| Formula | Symmetry | System | Method | Remark | Transition level above valence band (+1/0) [eV] |
|---|---|---|---|---|---|
| orthorhombic potassium tetrafluoroindate | Pnma | fluorine self-interstitial | ML-r2SCAN with HSE06 band edges | further charges may be stable | 1.29 |
| monoclinic Be₃Si₂O₇ | P2₁ | oxygen self-interstitial | ML-hybrid DFT (HSE06) | further charges may be stable | 1.10 |
| Mg2TeSe | Cm | Pm on Mg's site | ML-r2SCAN+rVV10 with HSE06 band edges | further charges may be stable; 4f levels left out | 2.54 |
| SrTiO3 | P21/m | interstitial O | ML-r2SCAN with HSE06 band edges | further charges may be stable | 0.88 |
| trigonal lithium hexathiohypodiphosphate | P3̄m1 | fluorine on the sulfur site | ML-hybrid DFT (HSE06) | further charges may be stable | 1.56 |
| HgMgS2 | Pna21 | S on Hg's site | ML-hybrid DFT (HSE06) | further charges may be stable | 0.84 |
| triclinic Li₄BaB₂N₄ | P1̄ | gold on the boron site | ML-DD-RSH-CAM | further charges may be stable | 1.77 |
| Ge3WN6 | P1 | Fe on W's site | ML-r2SCAN with HSE06 band edges | further charges may be stable | 0.72 |
| Zn4V2O9 | P21 | O vacancy | ML-hybrid DFT (HSE06) | further charges may be stable | 3.52 |
| monoclinic RbBS₃ | P2₁/c | fluorine on the sulfur site | ML-hybrid DFT (HSE06) | further charges may be stable | 1.29 |
| tetragonal ZnAl₂SiP₄ | I4̄2m | silicon-on-aluminum antisite defect | ML-hybrid DFT (HSE06) | further charges may be stable | 2.14 |
| rhombohedral Y₃ScO₆ | R3̄ | zirconium on the yttrium site | ML-DD-RSH-CAM | further charges may be stable | 6.60 |
| ZnO | P42/mnm | O vacancy | ML-r2SCAN with HSE06 band edges | further charges may be stable | 1.79 |
| orthorhombic GeZnS₂ | Pmc2₁ | cobalt on the zinc site | ML-hybrid DFT (HSE06) | further charges may be stable | 0.01 |
| triclinic Sr₂P₂TeO₉ | P1̄ | oxygen vacancy defect | ML-DD-RSH-CAM | further charges may be stable | 4.11 |
| B2P2O7·2H2O | P-1 | S on O's site | ML-r2SCAN with HSE06 band edges | further charges may be stable | 1.58 |